Approximate values: calculated results with some random noise added.

Our approximate hybrid DFT (HSE06) estimate of the binding energy (positive if they attract) (Fermi level at the conduction band's bottom) for the N_O–V_In center in InGaZnO₄ (P2/m, No. 10, ordered mixed crystal) is -1.1 eV.
At the approximate hybrid DFT (HSE06) level, the binding energy (positive if they attract) (Fermi level at the conduction band's bottom) for the V_C–V_C center in C (Fd3̄m, No. 227) is 1.60 eV.
When the Sr_Zr–Ta_Zr center in m-ZrO₂ (remark: the host may rearrange around Sr_Zr–Ta_Zr(+1); the host may rearrange around Sr_Zr(0)) is treated with approximate PBE0, the binding energy (positive if they attract) (Sr_Zr(0) + Ta_Zr(+1) → Sr_Zr–Ta_Zr(+1)) is 0.3 eV.
Property: binding energy (positive if they attract) (Fermi level at the conduction band's bottom); system: Mg on Al's site next to Zr on Al's site in wurtzite AlN (P63mc); approximate hybrid DFT (HSE06) value: about 0.02 eV.
The approximate hybrid DFT (HSE06) prediction for the binding energy (positive if they attract) (Fermi level at mid-gap) of P on Ge's site next to a vacancy of Ge in zinc-blende SiGe (F-43m, an ordered alloy) (remark: P_Ge–v_Ge(-1) can rearrange into a lower defect; the host may rearrange around P_Ge–v_Ge(-1); P_Ge–v_Ge can rearrange into a lower defect; v_Ge(-1) can rearrange into a lower defect) is about 0.78 eV.
The predicted binding energy (positive if they attract) (In_Hf(-1) + Si_Hf(0) → In_Hf–Si_Hf(-1)) for the In_Hf–Si_Hf center in monoclinic HfO₂ (P2₁/c, No. 14), using approximate PBE0, is 0.51 eV.
Property: binding energy (positive if they attract) (Cl_O(0) + Hf_Zr(0) → Cl_O–Hf_Zr(0)); system: the Cl_O–Hf_Zr center in monoclinic ZrO₂ (P2₁/c, No. 14); approximate PBE0 value: 0.2 eV.
What does approximate hybrid DFT (HSE06) give for the binding energy (positive if they attract) (Fermi level at the valence band's top) of the V_Si–V_Si center in diamond cubic Si? 2.02 eV.
With the approximate hybrid DFT (HSE06) functional, the binding energy (positive if they attract) (Ge_Zr(-2) + v_Zr(-4) → Ge_Zr–v_Zr(-6)) for Ge on Zr's site next to a vacancy of Zr in monoclinic ZrO2 (P21/c) (remark: Ge_Zr–v_Zr(-6) may not be converged; v_Zr can rearrange into a lower defect) works out to -0.72 eV.
Approximate hybrid DFT (HSE06) | Sc on Ce's site next to a vacancy of O in ceria (CeO2) (Fm-3m) | binding energy (positive if they attract) (Sc_Ce(0) + v_O(+2) → Sc_Ce–v_O(+2)) | about 0.48 eV
If you need the binding energy (positive if they attract) (Al_Si(0) + Al_Si(0) → Al_Si–Al_Si(0)) for the Al_Si–Al_Si center in 4H-SiC, approximate hybrid DFT (HSE06) gives 0.3 eV.
The value we adopt for the approximate hybrid DFT (HSE06) binding energy (positive if they attract) (Mg_Hf(+1) + Y_Hf(0) → Mg_Hf–Y_Hf(+1)) of the Mg_Hf–Y_Hf center in HfZrO₄ (Pc, No. 7, ordered mixed crystal) (remark: the host may rearrange around Mg_Hf–Y_Hf(+1); Mg_Hf–Y_Hf can rearrange into a lower defect; the host may rearrange around Mg_Hf(+1); a lower state of Mg_Hf(+1) may be missing) is about 0.97 eV.
For the V_O–V_O center in alpha-BeO (remark: v_O–v_O(+4) may not be converged), approximate hybrid DFT (HSE06) gives the binding energy (positive if they attract) (Fermi level at the valence band's top) as -2.03 eV.
At the approximate PBE0 level, the binding energy (positive if they attract) (Al_Sc(0) + Al_Sc(+1) → Al_Sc–Al_Sc(+1)) for the Al_Sc–Al_Sc center in C-type Sc₂O₃ is 0.2 eV.
